Rough figures, taken from calculations and perturbed at random

formula, symmetry, case, theory, remark, result
zincblende boron monoarsenide, -, "migration of the Al interstitial, charge state +3", approximate HSE, -, migration barrier for 3D diffusion 2.34 eV
4H-carborundum, -, P-Mg pair (P_Si–Mg_Si), approximate HSE, -, charge-state transition level (0/+) referenced to the VBM 0.36 eV
zincblende boron nitride, -, H-Mg pair (H_i–Mg_B), approximate HSE, -, binding energy of the complex for neutral defects (positive = bound) 5.06 eV
α-quartz silicon(IV) oxide, -, O-Hf pair (O_i–Hf_Si), approximate HSE, -, charge-state transition level (-/0) referenced to the VBM 3.01 eV
GaN (gallium mononitride), -, Fe-Be pair (Fe_Ga–Be_Ga), approximate HSE, -, binding energy of the complex for EF at midgap (positive = bound) -0.29 eV
ferroelectric orthorhombic hafnium dioxide, -, C-C pair (C_O–C_O), approximate HSE, a level of C_O–C_O may be missing, charge-state transition level (-/0) referenced to the VBM 3.94 eV
sapphire (aluminium oxide), -, Zr-Zr pair (Zr_Al–Zr_Al), approximate HSE, -, charge-state transition level (0/+) referenced to the VBM 5.79 eV
monoclinic zirconium oxide, P2_1/c, Hf-C pair (Hf_Zr–C_O), approximate HSE, the host may rearrange around C_O(+4), binding energy of the complex for (C_O-Hf_Zr)⁴⁺ from C_O⁴⁺ + Hf_Zr⁰ (positive = bound) 0.02 eV
ZnS, F-43m, "Mn migration by the interstitial mechanism, zinc-blende, charge +2, unpaired electrons: 5", approximate r²SCAN, -, migration barrier for 3D diffusion 0.81 eV
bixbyite yttrium(III) oxide, -, vacancy-F pair (Va_Y–F_O), approximate HSE, the host may rearrange around F_O–v_Y(+1), charge-state transition level (2-/+) referenced to the VBM 1.46 eV
bromellite (beryllium monoxide), -, H-B pair (H_i–B_Be), approximate HSE, B_Be–H_i(-4) may not be converged, binding energy of the complex for (B_Be-H_i)⁴⁻ from B_Be³⁻ + H_i⁻ (positive = bound) 0.66 eV
cuprite dicopper oxide, -, "migration of the Li interstitial, charge state +1", approximate HSE, -, migration barrier for 3D diffusion 0.2 eV
zincblende SiGe, -, "H-Ga pair (H_i–Ga_Si), ordered alloy", approximate HSE, -, binding energy of the complex for neutral defects (positive = bound) 1.94 eV
ordered ferroelectric hafnium zirconate, -, "migration of the Ar interstitial, charge state 0", approximate r²SCAN, "r2SCAN's barrier changed by -0.35 eV from the smaller supercell to the larger, so it may not be converged in the cell's size", migration energy along [0 0 1] 1.38 eV
Si (elemental silicon), -, Zn-In pair (Zn_Si–In_Si), approximate HSE, -, binding energy of the complex for EF at midgap (positive = bound) 0.97 eV